Output of a DFT surrogate for materials that may not exist:

Q: What does ML-r2SCAN+U give for SrMn2(P2O7)2 in P-1?
A: The bulk modulus divided by modulus of rigidity is 1.76.

Task: estimate the ML-r²SCAN result for GaY5S5 in No. 12.
Answer: dielectric loss factor ε″ at 633 nm wavelength 5.5

Task: estimate the ML-r2SCAN + SOC result for CeLiRbS3 in No. 11.
Answer: CB spin splitting 0.0 meV

Task: estimate the ML-HSE result for N at the S position in selenium disulfide in No. 166 (remark: further charges may be stable).
Answer: charge-state transition level (0/-1) under the CBM 0.74 eV